Learned estimates of DFT results for real and hypothetical materials (not calculations)

VCrCoSi [F$\bar{4}$3m] / ML-r²SCAN / solar absorptance α$_{s}$ (opaque) 41.0 %
Sr$_{3}$PtIn$_{3}$Si$_{2}$ [P$\bar{6}$2m] / ML-r²SCAN / solar absorptance α$_{s}$ (opaque) 46.7 %
Sc$_{6}$Sb$_{2}$Te$_{3}$S [C2/m] / ML-r²SCAN / solar absorptance α$_{s}$ (opaque) 59.0 %
SrHf$_{5}$Ti$_{6}$N$_{13}$ [R3m] / ML-r²SCAN / solar absorptance α$_{s}$ (opaque) 48.9 %
Sr$_{2}$Mn$_{3}$Cu$_{3}$ [Pmma] / ML-r²SCAN / solar absorptance α$_{s}$ (opaque) 43.0 %
CuAg$_{4}$Ba$_{4}$ [I4/mmm] / ML-r²SCAN / solar absorptance α$_{s}$ (opaque) 44.4 %
Ca$_{4}$GePt$_{2}$ [P6$_{3}$/mmc] / ML-r²SCAN / solar absorptance α$_{s}$ (opaque) 48.6 %
Mg$_{2}$Fe$_{2}$CuPt$_{5}$ [Pmm2] / ML-r²SCAN / solar absorptance α$_{s}$ (opaque) 37.2 %
Zr$_{3}$Zn$_{2}$Pd [P4/mmm] / ML-r²SCAN / solar absorptance α$_{s}$ (opaque) 41.9 %
Ce$_{2}$AgAl$_{3}$ [P6$_{3}$/mmc] / ML-r²SCAN / solar absorptance α$_{s}$ (opaque) 38.9 %
Hf$_{2}$CoNi$_{9}$ [P4/mmm] / ML-r²SCAN / solar absorptance α$_{s}$ (opaque) 38.8 %
CaNiSn [P4/nmm] / ML-r²SCAN / solar absorptance α$_{s}$ (opaque) 47.6 %
Hf2TcRu [P4/mmm] / ML-r²SCAN / solar absorptance α$_{s}$ (opaque) 44.9 %
Sc$_{2}$Zn$_{8}$BPd$_{5}$ [P4/mmm] / ML-r²SCAN / solar absorptance α$_{s}$ (opaque) 33.3 %
BaSrZn$_{4}$PdPt$_{3}$ [P1] / ML-r²SCAN / solar absorptance α$_{s}$ (opaque) 40.6 %
NbMg$_{2}$Au$_{8}$ [C2/m] / ML-r²SCAN / solar absorptance α$_{s}$ (opaque) 34.8 %
Hf$_{2}$MnTc [Fm$\bar{3}$m] / ML-r²SCAN / solar absorptance α$_{s}$ (opaque) 42.9 %
Y6Si4Ni17IrPd2 [P-62m] / ML-r²SCAN / solar absorptance α$_{s}$ (opaque) 38.6 %
Y$_{4}$Au$_{3}$Si [Pmm2] / ML-r²SCAN / solar absorptance α$_{s}$ (opaque) 43.4 %
Y2Zn6In [P-3m1] / ML-r²SCAN / solar absorptance α$_{s}$ (opaque) 33.1 %
Ba$_{3}$Sc$_{4}$ [Cmcm] / ML-r²SCAN / solar absorptance α$_{s}$ (opaque) 41.8 %
Ca$_{7}$Co$_{5}$Cu$_{4}$AgAu$_{3}$ [P4/nmm] / ML-r²SCAN / solar absorptance α$_{s}$ (opaque) 38.7 %
BaMgZn$_{2}$In [I$\bar{4}$m2] / ML-r²SCAN / solar absorptance α$_{s}$ (opaque) 37.7 %
CaAsPPd$_{5}$ [C2] / ML-r²SCAN / solar absorptance α$_{s}$ (opaque) 45.4 %
CaNbIr [P4/nmm] / ML-r²SCAN / solar absorptance α$_{s}$ (opaque) 53.2 %
Pt2LaB [Cmcm] / ML-r²SCAN / solar absorptance α$_{s}$ (opaque) 47.9 %
BaTlN [C2/c] / ML-r²SCAN / solar absorptance α$_{s}$ (opaque) 58.5 %
CoHfTaPt$_{2}$ [I$\bar{4}$m2] / ML-r²SCAN / solar absorptance α$_{s}$ (opaque) 46.3 %
La6Ir3Au [P21/m] / ML-r²SCAN / solar absorptance α$_{s}$ (opaque) 46.4 %
LaCoSi3 [Cmmm] / ML-r²SCAN / solar absorptance α$_{s}$ (opaque) 50.2 %
Pu3Te2 [I4/mmm] / ML-r2SCAN+rVV10 / solar absorptance α$_{s}$ (opaque) 57.6 %
LaAu$_{10}$Bi [Pmmm] / ML-r²SCAN / solar absorptance α$_{s}$ (opaque) 37.2 %